# Machine-learning estimates (not first-principles results)

ML-r²SCAN+U run on triclinic BiFe2O9Si2 (P1) (remark: without LO-TO splitting) finished: highest optical phonon frequency at Γ = 1013 cm-1
ML-r²SCAN+U run on monoclinic CrGaO6Sb (C2/c) (remark: without LO-TO splitting) finished: highest optical phonon frequency at Γ = 755 cm-1
ML-r²SCAN+rVV10 run on monoclinic Au2Ga2S3Se (C2/m) (remark: without LO-TO splitting) finished: highest optical phonon frequency at Γ = 383 cm-1
ML-r²SCAN run on triclinic Al2Ga2O8Si (P-1) (remark: without LO-TO splitting) finished: highest optical phonon frequency at Γ = 1004 cm-1